ML estimates for real and hypothetical materials (not simulated directly):

ML-r²SCAN+rVV10 predicts that Al3Tl15Se8S4 (Pca21, No. 29) has a phonon contribution to the Helmholtz free energy (T = 50 K) of 17.8 meV atom⁻¹.
ML-DFT-r2SCAN gives BaMg(CO3)2 (P21/m, No. 11) a phonon contribution to the Helmholtz free energy (T = 50 K) of 101.8 meV atom⁻¹.
ML-DFT-r2SCAN gives Al6MoO12 (R-3, No. 148) a phonon contribution to the Helmholtz free energy (T = 50 K) of 86.8 meV atom⁻¹.
ML-DFT-r2SCAN gives Tl(NO3)3 (Cc, No. 9) a phonon contribution to the Helmholtz free energy (T = 50 K) of 101.8 meV atom⁻¹.
ML-r²SCAN+rVV10 predicts that CsTmS2 (R-3m, No. 166) has a phonon contribution to the Helmholtz free energy (T = 50 K) of 27.7 meV atom⁻¹.
ML-DFT-r2SCAN gives ordered Ba0.5Ca0.5ThS3 (P1, No. 1) a phonon contribution to the Helmholtz free energy (T = 50 K) of 30.9 meV atom⁻¹.
ML-r²SCAN+rVV10 predicts that MgSb2Cl12 (P-1, No. 2) has a phonon contribution to the Helmholtz free energy (T = 50 K) of 33.2 meV atom⁻¹.
ML-DFT-r2SCAN predicts that Pd2AuGa (I4/mmm) has a phonon contribution to the Helmholtz free energy (T = 50 K) of 21.8 meV atom⁻¹.
ML-DFT-r2SCAN gives YN (Fm-3m, No. 225) a phonon contribution to the Helmholtz free energy (T = 50 K) of 55.0 meV atom⁻¹.
ML-r²SCAN+U gives K4Fe3MoF18 (F-43m, No. 216) a phonon contribution to the Helmholtz free energy (T = 50 K) of 46.9 meV atom⁻¹.
ML-DFT-r2SCAN gives Ba3CaSb2O9 (P-1, No. 2) a phonon contribution to the Helmholtz free energy (T = 50 K) of 55.8 meV atom⁻¹.
ML-DFT-r2SCAN gives Ba3P3N7 (R3c, No. 161) a phonon contribution to the Helmholtz free energy (T = 50 K) of 86.2 meV atom⁻¹.
ML-DFT-r2SCAN gives KFe2S3 (Cmcm, No. 63) a phonon contribution to the Helmholtz free energy (T = 50 K) of 36.2 meV atom⁻¹.
ML-DFT-r2SCAN predicts that Ba5Gd8Zn4O21 (I4/m, No. 87) has a phonon contribution to the Helmholtz free energy (T = 50 K) of 48.3 meV atom⁻¹.
ML-r²SCAN+U predicts that MnAlSbO6 (C2/c, No. 15) has a phonon contribution to the Helmholtz free energy (T = 50 K) of 82.4 meV atom⁻¹.
ML-r²SCAN+U gives La2NiMnO6 (P21/c) a phonon contribution to the Helmholtz free energy (T = 50 K) of 59.8 meV atom⁻¹.
ML-DFT-r2SCAN predicts that Si2O3F2 (P-1, No. 2) has a phonon contribution to the Helmholtz free energy (T = 50 K) of 96.0 meV atom⁻¹.
ML-DFT-r2SCAN gives (NO2)8NbSb7F48 (Immm) a phonon contribution to the Helmholtz free energy (T = 50 K) of 75.9 meV atom⁻¹.
ML-DFT-r2SCAN predicts that Sc3Rh4Sn (R-3m, No. 166) has a phonon contribution to the Helmholtz free energy (T = 50 K) of 29.3 meV atom⁻¹.
ML-DFT-r2SCAN predicts that SrTa2F12 (P1, No. 1) has a phonon contribution to the Helmholtz free energy (T = 50 K) of 52.7 meV atom⁻¹.
ML-DFT-r2SCAN gives Ba5Ti5Te3S2O30 (Pm, No. 6) a phonon contribution to the Helmholtz free energy (T = 50 K) of 71.7 meV atom⁻¹.
ML-r²SCAN+rVV10 predicts that BaY2S4 (Pnma) has a phonon contribution to the Helmholtz free energy (T = 50 K) of 33.5 meV atom⁻¹.
ML-r²SCAN+rVV10 gives Y3HfTe5 (P63/mcm) a phonon contribution to the Helmholtz free energy (T = 50 K) of 19.9 meV atom⁻¹.
ML-DFT-r2SCAN predicts that K2PdF4 (C2/m) has a phonon contribution to the Helmholtz free energy (T = 50 K) of 40.2 meV atom⁻¹.
ML-r²SCAN+rVV10 gives K5GdHfCd2O8 (Fddd, No. 70) a phonon contribution to the Helmholtz free energy (T = 50 K) of 44.5 meV atom⁻¹.
ML-r²SCAN+U gives P4In2O9 (P-3c1) a phonon contribution to the Helmholtz free energy (T = 50 K) of 80.2 meV atom⁻¹.
ML-DFT-r2SCAN gives Be2GaGe2N5 (C2221, No. 20) a phonon contribution to the Helmholtz free energy (T = 50 K) of 95.9 meV atom⁻¹.
ML-r²SCAN+U predicts that Sr4TiMo3O12 (P2/c, No. 13) has a phonon contribution to the Helmholtz free energy (T = 50 K) of 58.5 meV atom⁻¹.
ML-DFT-r2SCAN gives CaTaTi3Ga3 (Fm-3m, No. 225) a phonon contribution to the Helmholtz free energy (T = 50 K) of 32.0 meV atom⁻¹.
ML-r²SCAN+U+rVV10 gives Mn3Tl15Hg2Br25 (Pbca, No. 61) a phonon contribution to the Helmholtz free energy (T = 50 K) of 10.6 meV atom⁻¹.
ML-DFT-r2SCAN predicts that Mg2Cr3TiS8 (R-3m) has a phonon contribution to the Helmholtz free energy (T = 50 K) of 46.0 meV atom⁻¹.
ML-r²SCAN+rVV10 predicts that BaSn4Te5 (Immm, No. 71) has a phonon contribution to the Helmholtz free energy (T = 50 K) of 12.0 meV atom⁻¹.